Estimates, from a fitted model

Columns: ML-estimated elastic constant C11 [GPa]; ML-estimated Youngs modulus [GPa]; ML-estimated thermal conductivity [W/m·K]; ML-estimated modulus of compression [GPa]; ML-estimated shear modulus G [GPa]
Cu$_5$P$_3$O$_{12}$F 189, 124, 2.59, 94, 47.2
BaSn$_{0.9}$Sr$_{0.1}$O$_3$ 274, 222, 4.50, 161, 90
Mn0.98Mg0.01Ca0.009Sr0.001CO3 223, 116, 3.92, 111, 47.7
Na10ZnIn2Te9 35.2, 23.7, 0.69, 20.8, 9.2
La$_{24}$Yb$_5$ 35.8, 34.6, 9.3, 24.0, 13.8
K0.2Cs5.8Mn2O5 48.4, 30.1, 0.74, 30.9, 11.5
Ti$_{2.6}$Mn$_{0.4}$ 169, 120, 11.3, 109, 45.6
K$_2$SeI$_6$ 19.2, 14.7, 0.497, 14.0, 5.7
Fe$_{2.925}$Sr$_{0.081}$Mg$_{0.069}$Ga$_{0.152}$Al$_{1.748}$Si$_3$O$_{12}$ 300, 231, 4.06, 178, 93
AlAs$_{0.6}$P$_{0.4}$ 133, 114, 31.2, 81, 45.7
HoAl2.94Si0.06 (Pm-3m) 152, 139, 42.5, 81, 59
SrRbF$_3$ 87, 55, 2.37, 42.7, 21.8
Cd$_2$Si 107, 83, 7.4, 63, 33.3
IRu$_4$Sb$_{12}$ 162, 128, 2.31, 89, 51
Al0.93Sc0.07N 345, 279, 15.9, 196, 111
Ti0.62Ni1.38 255, 206, 21.3, 179, 75